Crystal	Theory	Remark	Electron barrier [eV]
Bi(0001)/1L-GaS contact	ML-r2SCAN+rVV10 with HSE06 band edges	this method failed a lab check	0.48
NiTe2/1L-MoSSe (Se side down) contact	ML-r2SCAN+rVV10 with HSE06 band edges	this method failed a lab check	0.96
monolayer GeS on 1T-TaS2	ML-r2SCAN+rVV10 with HSE06 band edges	this method failed a lab check	1.94
Ru(11-20)/1L-phosphorene contact	ML-r2SCAN+rVV10 with HSE06 band edges	this method failed a lab check	0.68
MoSi2(110)/1L-BiOBr contact	ML-r2SCAN+rVV10 with HSE06 band edges	this method failed a lab check	-0.59
Ru(10-10)/1L-antimonene contact	ML-r2SCAN+rVV10 with HSE06 band edges	this method failed a lab check	0.96
monolayer arsenene on Co(10-10)	ML-r2SCAN+rVV10 with HSE06 band edges	this method failed a lab check	0.82
monolayer ZrNCl on Co(0001)	ML-r2SCAN+rVV10 with HSE06 band edges	this method failed a lab check	0.24
monolayer MoSi2N4 on TiC(100)	ML-r2SCAN+rVV10 with HSE06 band edges	this method failed a lab check	0.77
PdBi2/1L-PdSe2 contact	ML-r2SCAN+rVV10 with HSE06 band edges	this method failed a lab check	0.62
Ru(11-20)/1L-HfS2 contact	ML-r2SCAN+rVV10 with HSE06 band edges	this method failed a lab check	0.63
Sn(101)/1L-WSi2N4 contact	ML-r2SCAN+rVV10 with HSE06 band edges	this method failed a lab check	1.09